Read every value below as a machine-learned estimate of what the stated method would give, not as a calculation or measurement. Some random noise has been added.

Going by surrogate r²SCAN, the relaxed work of separation for S-terminated 211 MAX-structured Ti2SC(0001) coated with W(110), with 1.4e15 atoms/cm² of F at the boundary (remark: not checked against measurements) should be about 0.0 J/m^2.
Applied to Al(111) in contact with C40-structured TaSi2(11-21) across an interface containing 0.89 ML of C (remark: this method has passed no lab check, and failed one on pairs that react), surrogate r2SCAN+rVV10 gives the relaxed work of separation (cost per unit area of detaching the film, with the impurity on the more favourable face) as about 1.8 J/m^2.
[surrogate r2SCAN+rVV10] The relaxed work of separation (cost per unit area of detaching the film, with the impurity on the more favourable face) for Nb(110) on rock salt-structured MgO(001) with 9.9 atoms/nm² of O where the two meet (remark: this method failed a lab check: a work of adhesion's change between two substrates) is about 0.8 J/m^2.
Note on Pb(001) in contact with TaN-terminated TaN(11-21) (ε-TaN type) across an interface containing 1 ML of Cl (remark: not checked against measurements): relaxed separation work (lower of the values for leaving the impurity on the film or on the substrate) with surrogate r²SCAN is 0.1 J/m^2.
The surrogate r²SCAN value of the relaxed work of separation (cost per unit area of detaching the film, with the impurity on the more favourable face) for the Sb(0001)-on-TaN-terminated ε-Fe2N-structured Ta2N(-12-11) interface carrying F at 1 monolayer coverage (remark: not checked against measurements) is 0.1 J/m^2.
Our surrogate r²SCAN estimate of the separation energy per unit area (after relaxation, impurity kept on the side that minimizes the energy) for Rh(001) on Si3N4(0001) (β-silicon nitride type) with a sheet density of 1.0e15 C atoms per cm² where the two meet (remark: not checked against measurements) is 2.8 J/m^2.
With surrogate r2SCAN+rVV10, the relaxed work of separation for NiAl(110) on WSi-terminated W5Si3-structured W5Si3(110) with N at 13.4 atoms per nm² trapped beneath the film (remark: this method has passed no lab check, and failed one on pairs that react) is 1.9 J/m^2.
The table lists the surrogate r²SCAN relaxed separation work (lower of the values for leaving the impurity on the film or on the substrate) for the W(110)/SrO-terminated cubic perovskite-structured SrTiO3(001) interface with S impurities at 4.9e14 cm⁻² (remark: not checked against measurements) as about 0.4 J/m^2.
Applied to the Ag(111)/SiO2(101) (α-cristobalite type) interface with Ti at a dose of 1.3e15 cm^-2 (remark: this method failed a lab check: a work of adhesion's change between two substrates), surrogate r2SCAN+rVV10 gives the work of separation after relaxation as 2.0 J/m^2.
The surrogate r²SCAN relaxed work of separation for K(110) deposited over 6.5 atoms of S per square nanometre on TaN-terminated TaN(10-11) (tungsten carbide type) (remark: not checked against measurements) is 1.5 J/m^2.
Here the relaxed work of separation (impurity left on the energetically preferred surface) for orthorhombic perovskite-structured NaTaO3(120) coated with Pt(001), with 12.3 O atoms per square nanometre at the boundary (remark: this method failed a lab check: a work of adhesion's change between two substrates) is given by surrogate r2SCAN+rVV10 as 0.6 J/m^2.
Here the work of adhesion (energy per area to part the interface into relaxed surfaces, leaving the impurity where the energy is lower) for the Al(111)/C49-structured HfSi2(101) interface after the addition of O at 0.80 monolayer coverage (remark: this method has passed no lab check, and failed one on pairs that react) is given by surrogate r2SCAN+rVV10 as 0.9 J/m^2.
For the interface between W(110) and rock salt-structured TiC(110) containing F at 6.9 atoms per nm² (remark: this method has passed no lab check, and failed one on pairs that react), the relaxed separation work expected from surrogate r2SCAN+rVV10 is about 1.3 J/m^2.
For TaN(10-11) (ε-TaN type) covered first with S at an areal density of 6.3 nm^-2 and then with Sn(100) (remark: this method has passed no lab check, and failed one on pairs that react), the impurity-modified work of separation expected from surrogate r2SCAN+rVV10 is 0.5 J/m^2.
Surrogate r²SCAN | the Cu(111)/In2O3(01-12) (corundum type) stack with 2.4 Cl atoms per square nanometre between the layers (remark: not checked against measurements) | relaxed work of separation (impurity left on the energetically preferred surface) | about 0.3 J/m^2
Applied to Pb(001) bonded to lithium niobate-structured LiNbO3(11-20) with 12.2 C atoms per square nanometre in between (remark: this method failed a lab check: a work of adhesion's change between two substrates), surrogate r2SCAN+rVV10 gives the relaxed work of separation (impurity left on the energetically preferred surface) as about 0.52 J/m^2.
System: the Rh(111)/antifluorite-structured Li2O(111) stack with a sheet density of 9.9e14 O atoms per cm² between the layers (remark: this method failed a lab check: a work of adhesion's change between two substrates); functional: surrogate r2SCAN+rVV10; film-substrate work of separation (including relaxation, with the impurity remaining on the surface where it is more stable): 0.85 J/m^2.
The value we adopt for the surrogate r2SCAN+rVV10 relaxed work of adhesion of Ti(0001) bonded to rutile-structured SnO2(110) with 4.7 atoms/nm² of Si in between (remark: this method failed a lab check: a work of adhesion's change between two substrates) is 4.4 J/m^2.
